# Neural-network predictions for real and hypothetical materials (not calculations)

We ran ML-r2SCAN on Ir3Mo2Ca in P4/mmm and found that its ω_p is 5.5 eV. When Li4Ni3SnP4O16 in Pm is calculated with ML-r2SCAN, the B_0 is 86 GPa. We ran ML-r2SCAN on the dilute limit of Zr doping in Sn in I4_1/amd and found that its enthalpy of solution from the pure element is 0.2 eV. When C7H3Cl2NS4 in P-1 is calculated with ML-HSE06, the estimated bandgap is 1.9 eV. We ran ML-HSE06+SOC on the In0.25Ga0.75As0.125Sb0.875–In0.1875Ga0.8125Sb heterointerface, (001) orientation, at the in-plane lattice constant of InAs (remark: this method failed a lab check) and found that its valence-band edge of In0.25Ga0.75As0.125Sb0.875 above that of In0.1875Ga0.8125Sb is -0.1 eV. We ran ML-r2SCAN on Pt4MoAg7Ga3Zn2 in C222 and found that its ω_p is 4.0 eV. When Mn2TiO4 in Imma is calculated with ML-PBEsol+U, the electronic part of the relative permittivity (ε_el) is 6.0. We ran ML-r2SCAN on Al3Pd4Y2 (110) in Cmce and found that its E_ads of OH (r2SCAN) is -2.2 eV. We ran ML-r2SCAN with HSE06 band edges on Ta2B in contact with β-Ga2O3 (-201) (remark: this method failed a lab check) and found that its barrier height Φ_Bn is -0.2 eV. When a-Si20.9Y11.6Al4.9O55.2N7.5 is calculated with ML-HSE06 (remark: a learned potential made the glass), the estimated band gap including tail states is 4.9 eV. When GaK2CsS3 in P2_1/c is calculated with ML-r2SCAN+rVV10, the elastic shear modulus is 9 GPa. We ran ML-r2SCAN+rVV10 on the (001) surface of KRa4O5 in I4/m and found that its surface formation energy is 0.4 J/m2.